{"formula": "Li2 Tb1 Te4 Y1", "sg": "P2/m, #10", "case": "(001) face", "xc": "ML-r2SCAN+rVV10", "remark": "4f levels left out", "valence band maximum below the vacuum level [eV]": 4.42}
{"formula": "Cu1 La3 S5", "sg": "P6_3cm, #185", "case": "(11-21) face", "xc": "ML-r2SCAN", "valence band maximum below the vacuum level [eV]": 4.81}
{"formula": "Cl4 Cr2 O4 W1", "sg": "I4_1/amd, #141", "case": "(118) face", "xc": "ML-r2SCAN+rVV10", "valence band maximum below the vacuum level [eV]": 6.79}
{"formula": "Bi1 F2 I1", "sg": "P-3m1, #164", "case": "(0001) face", "xc": "ML-r2SCAN+rVV10", "valence band maximum below the vacuum level [eV]": 6.81}
{"formula": "Pr3SiN3Se2", "sg": "R-3", "case": "(10-14) surface", "xc": "ML-r2SCAN", "remark": "4f levels left out", "valence band maximum below the vacuum level [eV]": 4.34}
{"formula": "Bi1 F1 S1", "sg": "P2_13, #198", "case": "(110) face", "xc": "ML-r2SCAN+rVV10", "valence band maximum below the vacuum level [eV]": 5.94}
{"formula": "Cd1 Mg1 S2", "sg": "P-4m2, #115", "case": "(001) face", "xc": "ML-r2SCAN+rVV10", "valence band maximum below the vacuum level [eV]": 6.21}
{"formula": "NaCl", "sg": "P63mc", "case": "(10-10) surface", "xc": "ML-r2SCAN+rVV10", "valence band maximum below the vacuum level [eV]": 7.06}
{"formula": "thulium(III) sulfide (Tm2S3)", "sg": "Immm, #71", "case": "(121) face", "xc": "ML-r2SCAN+rVV10", "remark": "4f levels left out", "valence band maximum below the vacuum level [eV]": 5.86}
{"formula": "Ba1 O4 Zn3", "sg": "Pmn2_1, #31", "case": "(103) face", "xc": "ML-r2SCAN+U", "valence band maximum below the vacuum level [eV]": 4.63}
{"formula": "Bi1 La1 O5 Sn2", "sg": "P-4m2, #115", "case": "(100) face", "xc": "ML-r2SCAN", "valence band maximum below the vacuum level [eV]": 4.46}
{"formula": "Sr21B6N20", "sg": "Pm", "case": "(11-2) surface", "xc": "ML-r2SCAN", "valence band maximum below the vacuum level [eV]": 2.07}
{"formula": "Cd1 Cl1 H2 In1 O3", "sg": "Cm, #8", "case": "(010) face", "xc": "ML-r2SCAN+rVV10", "valence band maximum below the vacuum level [eV]": 6.62}
{"formula": "Al1 O18 Ti3 Tl9 W2", "sg": "P2_1, #4", "case": "(10-1) face", "xc": "ML-r2SCAN", "valence band maximum below the vacuum level [eV]": 5.39}
{"formula": "BaGaTlSe4", "sg": "I222", "case": "(100) surface", "xc": "ML-r2SCAN", "valence band maximum below the vacuum level [eV]": 6.06}
{"formula": "LaAl3N4", "sg": "P-43m", "case": "(110) surface", "xc": "ML-r2SCAN", "valence band maximum below the vacuum level [eV]": 3.78}
{"formula": "Al1 Cu1 S3 Zn1", "sg": "Pm, #6", "case": "(10-1) face", "xc": "ML-r2SCAN", "valence band maximum below the vacuum level [eV]": 5.32}
{"formula": "As1 Au1 Rb2 S4", "sg": "P2_1/m, #11", "case": "(10-1) face", "xc": "ML-r2SCAN+rVV10", "valence band maximum below the vacuum level [eV]": 4.36}
{"formula": "Al6 O12 W1", "sg": "P-1, #2", "case": "(01-1) face", "xc": "ML-r2SCAN", "valence band maximum below the vacuum level [eV]": 7.47}
{"formula": "Cd6 Se1 Te5", "sg": "P31m, #157", "case": "(2-1-11) face", "xc": "ML-r2SCAN+rVV10", "valence band maximum below the vacuum level [eV]": 5.59}
{"formula": "Be1 Te3 Zn2", "sg": "Cmc2_1, #36", "case": "(010) face", "xc": "ML-r2SCAN+rVV10", "valence band maximum below the vacuum level [eV]": 5.44}
{"formula": "C2 Hf1 O4", "sg": "P-3m1, #164", "case": "(0001) face", "xc": "ML-r2SCAN+rVV10", "valence band maximum below the vacuum level [eV]": 7.35}
{"formula": "Bi2 Ge1 Mo5 O20", "sg": "P1, #1", "case": "(121) face", "xc": "ML-r2SCAN", "valence band maximum below the vacuum level [eV]": 7.95}
{"formula": "Ca1 Co1 Fr4 Po4", "sg": "I222, #23", "case": "(010) face", "xc": "ML-r2SCAN+rVV10", "valence band maximum below the vacuum level [eV]": 3.27}
{"formula": "Ca2V2O7", "sg": "P-1", "case": "(011) surface", "xc": "ML-r2SCAN", "valence band maximum below the vacuum level [eV]": 6.92}
{"formula": "Ga22 P7 Sm1 Te23", "sg": "P2/c, #13", "case": "(121) face", "xc": "ML-r2SCAN+rVV10", "remark": "4f levels left out", "valence band maximum below the vacuum level [eV]": 5.13}
{"formula": "Ba2 Bi2 Ca1", "sg": "Cmc2_1, #36", "case": "(110) face", "xc": "ML-r2SCAN+rVV10", "valence band maximum below the vacuum level [eV]": 3.42}
{"formula": "Ag1 Er1 O8 W2", "sg": "P2/c, #13", "case": "(010) face", "xc": "ML-r2SCAN", "remark": "4f levels left out", "valence band maximum below the vacuum level [eV]": 6.54}
{"formula": "Na1 O1 Se1 Y1", "sg": "P4/nmm, #129", "case": "(102) face", "xc": "ML-r2SCAN", "valence band maximum below the vacuum level [eV]": 4.21}
{"formula": "In1 Na1 Te2", "sg": "I-42d, #122", "case": "(110) face", "xc": "ML-r2SCAN+rVV10", "valence band maximum below the vacuum level [eV]": 5.58}
{"formula": "Cu1 K1 S4 W1", "sg": "I-4, #82", "case": "(100) face", "xc": "ML-r2SCAN", "valence band maximum below the vacuum level [eV]": 5.77}
{"formula": "As2 Ca1 Ga1 Zn1", "sg": "R-3m, #166", "case": "(0001) face", "xc": "ML-r2SCAN", "valence band maximum below the vacuum level [eV]": 4.41}